Approximate values: calculated results with some random noise added.

Turning to F-43m CdS(100) on P3121 Te(10-10), the approximate r2SCAN+rVV10 with HSE06 band edges valence-band edge of CdS above that of Te amounts to about -1.2 eV.
Property: valence-band edge of YPtSb above that of LuNbO₄; system: cubic YPtSb(110) on top of monoclinic LuNbO₄(110); approximate r2SCAN+rVV10 with HSE06 band edges value: about 4.48 eV.
Approximate r2SCAN+rVV10 with HSE06 band edges puts the valence-band edge of Li₃TaO₄ above that of MgGeAs₂ for monoclinic Li₃TaO₄(001) on top of tetragonal MgGeAs₂(001) at about -4.10 eV.
Approximate r2SCAN+rVV10 with HSE06 band edges | Pna21 BeSiN2(010) on Pm-3m Ca3BiN(110) | valence-band edge of BeSiN₂ above that of Ca₃BiN | about -3.41 eV
With the approximate r2SCAN+rVV10 with HSE06 band edges functional, the valence-band edge of BiOBr above that of GeTe for tetragonal BiOBr(001) on top of cubic GeTe(100) works out to about -3.69 eV.
Based on approximate r2SCAN+rVV10 with HSE06 band edges, the valence-band edge of Ge₂Sb₂Te₅ above that of MoSe₂ for trigonal Ge₂Sb₂Te₅(0001) on top of hexagonal MoSe₂(0001) is estimated at about 0.47 eV.
Going by approximate r2SCAN+rVV10 with HSE06 band edges, the valence-band edge of MoS₂ above that of Rb₂PtC₂ for hexagonal MoS₂(0001) on top of trigonal Rb₂PtC₂(101̄0) should be about -0.7 eV.
For reference, the approximate r2SCAN+rVV10 with HSE06 band edges valence-band edge of V₂Se₉ above that of Rb₂HgO₂ for monoclinic V₂Se₉(110) on top of tetragonal Rb₂HgO₂(001) is 0.08 eV.
The approximate r2SCAN+rVV10 with HSE06 band edges number for the valence-band edge of Ag₃AsSe₃ above that of RbDyO₂ of rhombohedral Ag₃AsSe₃(112̄0) on top of rhombohedral RbDyO₂(101̄4) (remark: 4f levels left out) is 1.87 eV.
The predicted valence-band edge of SrTiO₃ above that of Cu₂SnS₃ for cubic SrTiO₃(110) on top of monoclinic Cu₂SnS₃(010), using approximate r2SCAN+rVV10 with HSE06 band edges, is -2.40 eV.
According to approximate r2SCAN+rVV10 with HSE06 band edges, the valence-band edge of TeO₃ above that of PbS for rhombohedral TeO₃(101̄1) on top of cubic PbS(100) equals about -3.64 eV.
Approximate r2SCAN+rVV10 with HSE06 band edges puts the valence-band edge of InGa₃N₄ above that of HfSe₃ for monoclinic InGa₃N₄(010) [wurtzite (11-20)] on top of monoclinic HfSe₃(101̄) at about -1.06 eV.
Within approximate r2SCAN+rVV10 with HSE06 band edges, the valence-band edge of ZnO above that of BaO₂ for hexagonal ZnO(112̄0) on top of tetragonal BaO₂(001) comes to about -0.24 eV.
In the approximate r2SCAN+rVV10 with HSE06 band edges description of tetragonal ZnGa₂Te₄(100) on top of cubic ZrOS(100), the valence-band edge of ZnGa₂Te₄ above that of ZrOS is about 2.14 eV.
As for orthorhombic GeS(100) on top of cubic BaF₂(111), the valence-band edge of GeS above that of BaF₂ with approximate r2SCAN+rVV10 with HSE06 band edges comes out at about 4.20 eV.
